ML-r2SCAN+rVV10 with HSE06 band edges gives Al3Sc(111) on BaO-ended BaZrO3(001) (cubic perovskite structure) an n-type barrier height of 0.87 eV.
ML-r2SCAN+rVV10 with HSE06 band edges gives Na(110)/NaTaO3(120) an n-type barrier height of -0.39 eV.
ML-r2SCAN+rVV10 with HSE06 band edges gives Al(111)/SrO-terminated SrTiO3(001) an n-type barrier height of 0.09 eV.
ML-r2SCAN+rVV10 with HSE06 band edges predicts that Cd(0001)/KTaO3(110) has an n-type barrier height of -0.53 eV.